Approximate values: calculated results with some random noise added.

The approximate HSE06 + spin-orbit coupling prediction for the ΔEc (GaN relative to Al₀.₆₂₅Ga₀.₃₇₅N) of the Al₀.₆₂₅Ga₀.₃₇₅N/GaN heterojunction, coherently strained to (0001)-oriented GaN is -0.6 eV.
Approximate dielectric-dependent hybrid + spin-orbit coupling ΔEc (SrHfO₃ relative to PbHfO₃) for the PbHfO₃/SrHfO₃ heterojunction, coherently strained to (001)-oriented PrScO₃ (remark: this method failed a lab check: barrier for electrons): 1.70 eV.
In the case of the Al₀.₁₂₅Ga₀.₈₇₅Sb/In₀.₁₂₅Al₀.₈₇₅Sb heterojunction, coherently strained to (001)-oriented GaSb, the ΔEc (In₀.₁₂₅Al₀.₈₇₅Sb relative to Al₀.₁₂₅Ga₀.₈₇₅Sb) from approximate HSE06 + spin-orbit coupling is 0.52 eV.
Based on approximate dielectric-dependent hybrid + spin-orbit coupling, the ΔEc (La₀.₅Bi₀.₅ScO₃ relative to NaTaO₃) for the NaTaO₃/La₀.₅Bi₀.₅ScO₃ heterojunction, coherently strained to (001)-oriented GdScO₃ (remark: this method failed a lab check: barrier for electrons) is estimated at about 0.47 eV.
Applied to the Al₀.₈₁₂₅Ga₀.₁₈₇₅P/AlP heterojunction, coherently strained to (001)-oriented Al₀.₆₈₇₅Ga₀.₃₁₂₅P, approximate HSE06 + spin-orbit coupling gives the ΔEc (AlP relative to Al₀.₈₁₂₅Ga₀.₁₈₇₅P) as -0.2 eV.
For Si0.75Ge0.21875Sn0.03125/Si on Si(001), we find the approximate HSE06 + spin-orbit coupling ΔEc (Si relative to Si₀.₇₅Ge₀.₂₁₈₇₅Sn₀.₀₃₁₂₅) to be -0.17 eV.
The table lists the approximate dielectric-dependent hybrid + spin-orbit coupling ΔEc (β-Al₁.₅Ga₀.₅O₃ relative to β-Ga₂O₃) for the β-Ga₂O₃/β-Al₁.₅Ga₀.₅O₃ heterojunction, coherently strained to (2̄01)-oriented β-Al₀.₅Ga₁.₅O₃ as about 0.99 eV.
Approximate HSE06 + spin-orbit coupling predicts the ΔEc (Al₀.₁₂₅Ga₀.₈₇₅N relative to AlN) for AlN/Al0.125Ga0.875N on Al0.0625Ga0.9375N(0001) to be -1.00 eV.
Entry for the GaSb/AlAs₀.₃₇₅Sb₀.₆₂₅ heterojunction, coherently strained to (001)-oriented InAs: approximate HSE06 + spin-orbit coupling ΔEc (AlAs₀.₃₇₅Sb₀.₆₂₅ relative to GaSb) = about 0.17 eV.
Estimated ΔEc (In₀.₀₆₂₅Al₀.₆₈₇₅Ga₀.₂₅N relative to Al₀.₄₃₇₅Ga₀.₅₆₂₅N) for the Al₀.₄₃₇₅Ga₀.₅₆₂₅N/In₀.₀₆₂₅Al₀.₆₈₇₅Ga₀.₂₅N heterojunction, coherently strained to (101̄0)-oriented AlN (approximate HSE06 + spin-orbit coupling): 0.34 eV.
